Within ML-r2SCAN+rVV10, a (110)-oriented Li2MgSiS4 surface [I-42m, tetragonal] is found to have an ionisation energy of 6.11 eV. Within ML-r²SCAN, the (001) surface of Ag2MgSnSe4 [I-42m] is found to have an ionisation energy of 5.42 eV. The (010) surface of MgAlPO [Pna21] was studied in ML-r²SCAN, where its ionisation energy equals 4.84 eV. a (11-20)-oriented Be4HfN4 surface [R3m, rhombohedral] was studied in ML-r2SCAN+rVV10, where its ionisation energy equals 4.80 eV. Within ML-r2SCAN+rVV10, the (01-18) surface of Ag2Bi4Se7 [R-3m] is found to have an ionisation energy of 4.88 eV. Within ML-r2SCAN+rVV10, a (102)-oriented Rb2Ti2VO7 surface [Pc, monoclinic] is found to have an ionisation energy of 3.27 eV. The (011) surface of CaHfGeO5 [Pmm2] was studied in ML-r2SCAN+rVV10, where its ionisation energy equals 6.53 eV. Within ML-r2SCAN+U+rVV10, a (100)-oriented AgZrF6 surface [P-1, triclinic] is found to have an ionisation energy of 9.03 eV. Within ML-r2SCAN+rVV10, a (010)-oriented AgScS2 surface [Pna21, orthorhombic] is found to have an ionisation energy of 6.27 eV. Within ML-r²SCAN, a (111)-oriented ordered Zn0.2Cd0.8O surface [Pmm2, orthorhombic] is found to have an ionisation energy of 5.62 eV. Within ML-r²SCAN, a (118)-oriented Sr4Cd4Te3S5 surface [P-4m2, tetragonal] is found to have an ionisation energy of 4.83 eV. a (112)-oriented Cs2NaBiCl6 surface [Fm-3m, cubic] was studied in ML-r2SCAN+rVV10, where its ionisation energy equals 6.56 eV. Within ML-r²SCAN, the (001) surface of In2Co5O10 [P-1] is found to have an ionisation energy of 4.61 eV. Within ML-r2SCAN+U, a (001)-oriented NiCr2O7 surface [P21/c, monoclinic] is found to have an ionisation energy of 8.44 eV. Within ML-r2SCAN+rVV10, the (01-12) surface of BaCO3 [R-3c] is found to have an ionisation energy of 5.21 eV. a (102)-oriented Ba2TaInP4 surface [I-4, tetragonal] was studied in ML-r²SCAN, where its ionisation energy equals 4.09 eV. Within ML-r²SCAN, a (010)-oriented BeZnSi2As4 surface [Pc, monoclinic] is found to have an ionisation energy of 5.27 eV. a (11-20)-oriented ordered CdTe0.8S0.2 surface [P3m1, trigonal] was studied in ML-r2SCAN+rVV10, where its ionisation energy equals 5.63 eV. Within ML-r²SCAN, the (001) surface of Ca3MgSi2O8 [P21/c] is found to have an ionisation energy of 5.73 eV. Within ML-r²SCAN, a (010)-oriented CsNa3Hg6I16 surface [Cm, monoclinic] is found to have an ionisation energy of 6.41 eV. Within ML-r2SCAN+rVV10, the (001) surface of BaCdSbF [P4/nmm] is found to have an ionisation energy of 3.57 eV. Within ML-r2SCAN+rVV10, a (116)-oriented LiBC2O6 surface [C2, monoclinic] is found to have an ionisation energy of 7.51 eV. Within ML-r2SCAN+rVV10, the (-113) surface of Cs2AuIn3Te6 [C2/c] is found to have an ionisation energy of 4.67 eV. Within ML-r²SCAN, a (100)-oriented Zn2BeO3 surface [Cmc21, orthorhombic] is found to have an ionisation energy of 6.49 eV. Within ML-r²SCAN, a (001)-oriented ScIn2(BO3)3 surface [C2/c, monoclinic] is found to have an ionisation energy of 6.82 eV. a (211)-oriented Be4As2Te surface [P42/nmc, tetragonal] was studied in ML-r2SCAN+rVV10, where its ionisation energy equals 5.02 eV. Within ML-r2SCAN+rVV10, a (001)-oriented Na2GeP3S9·4H2O surface [P-1, triclinic] is found to have an ionisation energy of 6.00 eV. Within ML-r2SCAN+rVV10, a (001)-oriented TiMnS3 surface [Pm, monoclinic] is found to have an ionisation energy of 5.81 eV. Within ML-r2SCAN+rVV10, a (20-1)-oriented CoGe3S8F48 surface [C2/m, monoclinic] is found to have an ionisation energy of 8.68 eV. Within ML-r2SCAN+rVV10, a (100)-oriented Cd3Zn12CoSe16 surface [I-43m, cubic] is found to have an ionisation energy of 5.61 eV. Within ML-r²SCAN, a (110)-oriented Na7Au9S8 surface [C2, monoclinic] is found to have an ionisation energy of 4.73 eV. Within ML-r2SCAN+rVV10, a (0001)-oriented AgScTe2 surface [P-3m1, trigonal] is found to have an ionisation energy of 4.37 eV.